The following values are all machine-learning estimates of the named functional's results, rather than calculations or measurements. Some random noise has been added.

Density functional theory with ML-HSE06 puts the binding energy (drop in energy from two distant neutral defects to one neutral pair) for Nb occupying one C site as a nearest neighbour of H occupying one C site in C (Fd-3m) at about 9.1 eV.
For the pairing energy (isolated neutral defects minus neutral pair, positive if bound) for a pair of adjacent defects in 4H-SiC comprising substitutional Ca on the Si site and substitutional F on the C site, the ML-HSE06 value is 5.3 eV.
The value we adopt for the ML-r2SCAN bulk-to-interface transfer energy (dopant energy at the best interface site minus that in the semiconductor) of substitutional N on the Si site at the Si(111) face beneath a layer of Nb6C5 (remark: an idealized interface) is about -3.9 eV.
The entry for substitutional Nb in the first coordination shell of Sr substituting for Ge in Ge records the ML-HSE06 neutral binding energy (referenced to the two isolated neutral defects, positive if pairing is favoured) as 2.3 eV.
Based on ML-r2SCAN, the bulk-to-interface segregation energy for the N_i defect at the amorphous Al2O3/Si3Ge(001) interface (remark: an idealized interface; a learned potential made the glass) is estimated at -2.2 eV.
Note on an interstitial Cr atom bound to the vacancy-centred Te2V cluster in germanium (remark: all defects neutral): incremental interstitial binding energy with ML-HSE06 is about 2.14 eV.
This section concerns a pair of adjacent defects in SiGe comprising a single Sn atom replacing Si and a single Sn atom replacing Si, whose pair stabilization energy (energy saved by combining two neutral defects into a neutral complex) in ML-HSE06 is -0.2 eV.
Note on the Ag_i defect attached to a vacancy whose nearest neighbours include three Sb in Ge (Fd-3m): neutral-interstitial binding energy with ML-HSE06 is 2.44 eV.
In the case of a substitutional Sb atom immediately neighbouring Cr occupying one Si site in silicon, the complex binding energy (sum of the two neutral formation energies minus that of the neutral pair) from ML-HSE06 is 1.7 eV.
The value we adopt for the ML-HSE06 pair binding energy (neutral charge states, negative if unbound) of interstitial Cl and a single Se atom replacing S on neighbouring sites in zinc-blende ZnS is 0.53 eV.
Property: relaxed separation work; system: the CuAu(101)/Co2Si-type Ni2Si(210) interface after the addition of O at an areal density of 5.6 nm^-2 (remark: not checked against measurements); ML-r2SCAN value: 1.0 J/m2.
For a complex of substitutional Sc on the Si site and the Na_Si substitutional defect at nearest-neighbour separation in Si (Fd-3m), the ML-HSE06 neutral-pair binding energy (positive when the pair is more stable than its separate neutral parts) is 2.7 eV.
Going by ML-HSE06, the pairwise binding energy for the nearest-neighbour configuration of the Mn_i defect and a single Co interstitial in InP (F-43m) (remark: all defects neutral) should be 1.7 eV.
Estimated segregation energy (dopant energy at the best interface site minus that inside the semiconductor) for N on the Si sublattice at the Si(111) face beneath a layer of HfRh (remark: an idealized interface) (ML-r2SCAN): about -2.2 eV.
For the vacancy-dopant cluster In2SnV in germanium (remark: all defects neutral), ML-HSE06 gives the total binding energy as 2.6 eV.
The ML-HSE06 functional places the defect binding energy (pair and separate parts all uncharged, positive means bound) for Bi on the O sublattice directly beside Li at an interstitial site in Al2O3 (R-3c) at 3.6 eV.
ML-r2SCAN predicts the solute segregation energy (energy with the dopant at its preferred interface site less that with it in the semiconductor) for interstitial Ag at the interface of SiGe(001) with an overlayer of IrSi (MnP type) (remark: an idealized interface) to be -1.5 eV.
The short answer is that the ML-r2SCAN+rVV10 work of separation (relaxed separated slabs minus the joined interface, per unit area, with the impurity on its preferred side) for the Ir(001)/TiO2(100) (rutile structure) interface after the addition of B at a coverage of 0.18 ML (remark: this method failed a lab check: a work of adhesion's change between two substrates) is 1.0 J/m².
